Estimates for ideal, clean interfaces

At the ML-predicted r²SCAN+rVV10 level, Al (111) [Fm-3m] grown on Cu2GeTe3 (010) [Imm2] shows a work per unit area to separate the interface into two free surfaces of 0.86 J/m².
At the ML-predicted r²SCAN+rVV10 level, LaPt2 (110) [Fd-3m] grown on HfMo2 (100) [Fd-3m] shows a work per unit area to separate the interface into two free surfaces of 4 J/m².
According to ML-predicted r²SCAN+rVV10, Ce (111)/C49-structured HfSi2 (101) (remark: this method has passed no lab check, and failed one on pairs that react) has a reversible work per unit area to separate the interface into two free surfaces of 2.88 J/m².
According to ML-predicted r²SCAN+rVV10, Ge (111) [Fd-3m] grown on SrMg2As2 (0001) [P-3m1] has a work per unit area to separate the interface into two free surfaces of 1.19 J/m².
According to ML-predicted r²SCAN+rVV10, PtGeSe (010) [Pca2_1] grown on MgO (100) [Fm-3m] has a work per unit area to separate the interface into two free surfaces of 0.45 J/m².
At the ML-predicted r²SCAN+rVV10 level, I4/mmm Pa(110) on Fd-3m ZnAl2O4(110) (remark: this method failed a lab check: work of separation) shows a work per unit area to separate the interface into two free surfaces of 2.64 J/m².
At the ML-predicted r²SCAN+rVV10 level, AgMg(110) on MgCO3(10−14) (calcite structure) (remark: this method failed a lab check: a work of adhesion's change between two substrates) shows a reversible work per unit area to separate the interface into two free surfaces of 0.53 J/m².
At the ML-predicted r²SCAN+rVV10 level, ZnF2 (101) [P4_2/mnm] grown on Te (10-10) [P3_121] shows a work per unit area to separate the interface into two free surfaces of 0.3 J/m².
According to ML-predicted r²SCAN+rVV10, P6/mmm YCu5(0001) on I-42d MgSiAs2(001) (remark: this method failed a lab check: work of separation) has a work per unit area to separate the interface into two free surfaces of 2.06 J/m².
According to ML-predicted r²SCAN+rVV10, PtO2 (010) [Pnnm] grown on ZnF2 (100) [P4_2/mnm] has a work per unit area to separate the interface into two free surfaces of 2.44 J/m².
At the ML-predicted r²SCAN+rVV10 level, R-3m PtCoO2(01-12) on Pmn21 Ag3PSe4(010) (remark: this method failed a lab check: work of separation) shows a work per unit area to separate the interface into two free surfaces of 0.91 J/m².
According to ML-predicted r²SCAN+rVV10, ThRh3 (111) [Pm-3m] grown on YB6 (111) [Pm-3m] has a work per unit area to separate the interface into two free surfaces of 4.48 J/m².
According to ML-predicted r²SCAN+rVV10, Cmc21 Si2N2O(100) on Pnnm FeSe2(001) has a work per unit area to separate the interface into two free surfaces of 2.11 J/m².
At the ML-predicted r²SCAN+rVV10 level, Nb4N5 (100) [I4/m] grown on Ta2C (0001) [P-3m1] shows a work per unit area to separate the interface into two free surfaces of 3.88 J/m².
According to ML-predicted r²SCAN+rVV10, ThSe2 (001) [Pnma] grown on BP (100) [F-43m] has a work per unit area to separate the interface into two free surfaces of 1.47 J/m².
At the ML-predicted r²SCAN+rVV10 level, Pd3Sn (111) [Pm-3m] grown on InGaO3 (0001) [P6_3/mmc] (remark: this method failed a lab check: work of separation) shows a work per unit area to separate the interface into two free surfaces of 1.18 J/m².